{"compound": "film of Ti5Se4(110) on MoN(10-10), coincidence cell 2", "method": "ML-r2SCAN+rVV10", "remark": "this method failed a lab check", "ideal work of separation [J m⁻²]": 1.85}
{"compound": "film of InGaO3(0001) on Pt3Ge2(001)", "method": "ML-r2SCAN+rVV10", "remark": "this method failed a lab check", "ideal work of separation [J m⁻²]": 1.28}
{"compound": "Fddd TiGe2(010) on P-3m1 HfSe2(0001)", "method": "ML-r2SCAN+rVV10", "remark": "this method failed a lab check", "ideal work of separation [J m⁻²]": 0.37}
{"compound": "R-3m KErS2(0001) on P63/mmc AgAlO2(10-10)", "method": "ML-r2SCAN+rVV10", "remark": "this method failed a lab check", "ideal work of separation [J m⁻²]": 0.35}
{"compound": "Im-3m Li(110) on P4132 Nb3Al2C(100)", "method": "ML-r2SCAN+rVV10", "remark": "this method failed a lab check", "ideal work of separation [J m⁻²]": 2.21}
{"compound": "film of TaS2(0001) on InAs(110)", "method": "ML-r2SCAN+rVV10", "remark": "this method failed a lab check", "ideal work of separation [J m⁻²]": 0.35}
{"compound": "film of ZrSi2(010) on hexagonal Si3N4(11-20)", "method": "ML-r2SCAN+rVV10", "remark": "this method failed a lab check", "ideal work of separation [J m⁻²]": 3.03}
{"compound": "film of AlGa3N4(010) [wurtzite (11-20)] on ScBO3(10-11)", "method": "ML-r2SCAN+rVV10", "remark": "this method failed a lab check", "ideal work of separation [J m⁻²]": 1.29}
{"compound": "film of SrV2O6(100) on Al2Ge2O7(100)", "method": "ML-r2SCAN+rVV10", "remark": "this method failed a lab check", "ideal work of separation [J m⁻²]": 0.47}
{"compound": "film of YFeO3(001) on AuBr(001)", "method": "ML-r2SCAN+rVV10", "remark": "this method failed a lab check", "ideal work of separation [J m⁻²]": 0.32}
{"compound": "film of ZnTe(110) on CsGeI3(11-20)", "method": "ML-r2SCAN+rVV10", "remark": "this method failed a lab check", "ideal work of separation [J m⁻²]": 0.20}
{"compound": "Immm V3B4(001) on Pm-3m BaSnO3(110)", "method": "ML-r2SCAN+rVV10", "remark": "this method failed a lab check", "ideal work of separation [J m⁻²]": 3.17}